Machine-learning estimates, not calculations

Compound & Functional & Remark & Work of separation [J/m²] \\
\hline
NbTe2(20-1) on top of TiAl3(101) & ML-predicted r2SCAN+rVV10 & - & 1.39 \\
NiSb(10-10) on top of Nd2O2S(0001) & ML-predicted r2SCAN+rVV10 & this method failed a lab check: work of separation & 0.5 \\
Sc(0001) on ScB2(10−11) (aluminium diboride structure) & ML-predicted r2SCAN+rVV10 & this method has passed no lab check, and failed one on pairs that react & 3.09 \\
Al3Sc(111)/N-ended TaN(0001) (tungsten carbide structure) stack & ML-predicted r2SCAN+rVV10 & this method has passed no lab check, and failed one on pairs that react & 4.92 \\